Estimates, from a fitted model

Each compound, then its ML-estimated linear thermal expansion coefficient [10⁻⁶/K]
NbNdO<sub>3</sub> | 8
HfAl0.98Zn2.02 | 13
Ga<sub>6</sub>O<sub>10</sub>Zn | 6.9
CrHoS<sub>3</sub> | 11
MgCo3(SiO4)2 | 9
AsTi<sub>6</sub> (R-3m) | 10
O<sub>4</sub>Sr<sub>3</sub> | 14
CaCu<sub>3</sub>Ti<sub>3.8</sub>Fe<sub>0.2</sub>O<sub>12</sub> | 9
Cl<sub>3</sub>KSr | 31
Fe2C0.204N0.6169O0.0191 | 16
Pr<sub>2</sub>S<sub>7</sub>Si<sub>2</sub> | 12
Cd10Ge10O | 16
Cd<sub>0.11</sub>Zn<sub>0.5</sub>S<sub>0.5</sub>Se<sub>0.89</sub> | 13
O<sub>12</sub>Pr<sub>4</sub>Ru<sub>3</sub> | 9
HfSi<sub>0.047</sub>C<sub>0.893</sub> | 7.2
Hf2Co | 11